{"compound": "As6 Ba3 N8 O6", "space_group": "#147", "system": "oxygen vacancy (VO)", "method": "ML-DD-RSH-CAM", "remark": "further charges may be stable", "trap level Et − Ev (+/0) [eV]": 1.7}
{"compound": "As1 N1 O1 Th2", "space_group": "#156", "method": "ML-r2SCAN", "remark": "without LO-TO splitting", "maximum zone-center phonon frequency (no LO-TO splitting) [cm⁻¹]": 486}
{"compound": "BaCaTe2", "space_group": "Fd-3m", "system": "interstitial Ba", "method": "ML-HSE06", "remark": "further charges may be stable", "trap level Et − Ev (+/0) [eV]": 2.1}
{"compound": "Bi9 Cu7 Li3 Nd1 Yb7", "space_group": "#38", "method": "ML-r2SCAN", "formation enthalpy [eV/atom]": -0.6}
{"compound": "(In₂O₃)₀.₄₂₈(SiO₂)₀.₂₉(WO₃)₀.₂₆₁(Ga₂O₃)₀.₀₂₂ glass", "method": "ML-r2SCAN+rVV10", "remark": "a learned potential made the glass", "material density [g/cc]": 6.0}
{"compound": "Ga₀.₈₁₂₅In₀.₁₈₇₅Sb/CdS heterostructure on a (001) In₀.₈₇₅Ga₀.₁₂₅P substrate", "method": "ML-HSE06+SOC", "remark": "this method failed a lab check", "Ec(second layer) - Ec(first layer) [eV]": -0.6}
{"compound": "Gd1 O3 Sr1 (112̄0) surface", "space_group": "#167", "method": "ML-RPBE", "RPBE-calculated sulfur adsorption energy ΔE_S* [eV]": -0.4}
{"compound": "Sr3Ge2P4", "space_group": "P21/c", "system": "O on P's site, in the growth that favours it most", "method": "ML-r2SCAN+rVV10 with HSE06 band edges", "remark": "further charges may be stable", "energy of defect formation with the Fermi level at the gap centre [eV]": 1.6}
{"compound": "Al0.6875Ga0.3125As0.5Sb0.5/In0.25Ga0.75As on Al0.5625Ga0.4375As(110)", "method": "ML-HSE06+SOC", "remark": "this method failed a lab check", "Ec(second layer) - Ec(first layer) [eV]": -0.2}
{"compound": "(SiO₂)₀.₄₁₉(MgO)₀.₃₈₃(Al₂O₃)₀.₁₅₆(Y₂O₃)₀.₀₄₂ glass", "method": "ML-r2SCAN", "remark": "a learned potential made the glass", "formation energy E_f [eV/atom]": -3.0}
{"compound": "Ca1 N2 Sr3", "space_group": "#12", "system": "neutral nitrogen vacancy (VN), N-rich regime", "method": "ML-r2SCAN", "formation energy E_f [eV]": 2.1}
{"compound": "NaBr(100) deposited on BaS₃(001)", "method": "ML-r2SCAN+rVV10", "remark": "this method failed a lab check", "work of separation [J m⁻²]": 0.2}
{"compound": "Mg3BeSe4", "space_group": "P-43m", "system": "Se on Be's site", "method": "ML-HSE06", "remark": "further charges may be stable", "trap level Et − Ev (+/0) [eV]": 0.9}
{"compound": "C3 Ga1 Si28 (110) surface", "space_group": "#217", "method": "ML-r2SCAN", "energy of hydrogen adsorption with the regularized-restored SCAN (r²SCAN) functional [eV]": -1.0}
{"compound": "Sn₀.₂₅Si₀.₇₅/Ge₀.₈₁₂₅Si₀.₁₈₇₅ heterostructure on a (110) Si₀.₇₅Ge₀.₂₅ substrate", "method": "ML-HSE06+SOC", "remark": "this method failed a lab check", "Ev(first layer) - Ev(second layer) [eV]": -0.2}
{"compound": "Cu2 Ge2 O5 (010) surface", "space_group": "#65", "method": "ML-r2SCAN", "specific surface energy [J m⁻²]": 0.3}
{"compound": "Ga3Sn2P2Pt9", "space_group": "C2/m", "system": "(111) surface", "method": "ML-r2SCAN+rVV10", "specific surface energy [J m⁻²]": 1.4}
{"compound": "Ge1 Sc3 Se4 Ti8", "space_group": "#166", "system": "neutral titanium vacancy (VTi), Ti-rich regime", "method": "ML-r2SCAN+rVV10", "formation energy E_f [eV]": 0.9}
{"compound": "K6Hf7Zr3Si10O43", "space_group": "P2/c", "method": "ML-r2SCAN", "mh* [m0]": 12}
{"compound": "Zr2CSb2", "space_group": "P63/mmc", "system": "(20-21) surface", "method": "ML-r2SCAN+rVV10", "workfunction [eV]": 4.3}
{"compound": "N5 Ti3 Y1", "space_group": "#63", "system": "neutral nitrogen vacancy (VN), N-rich regime", "method": "ML-r2SCAN", "formation energy E_f [eV]": 1.1}
{"compound": "Al(111)/InS(010) contact", "method": "ML-r2SCAN+rVV10 with HSE06 band edges", "remark": "this method failed a lab check", "n-type Schottky barrier height [eV]": 0.8}
{"compound": "Si₀.₆Sc₀.₃₁Al₀.₀₉O₁.₃₃₂N₀.₃₁₂ glass", "method": "ML-r2SCAN", "remark": "a learned potential made the glass", "formation energy E_f [eV/atom]": -2.8}
{"compound": "HoRh(110) deposited on SrTiO₃(100)", "method": "ML-r2SCAN+rVV10", "remark": "this method failed a lab check", "work of separation [J m⁻²]": 2.3}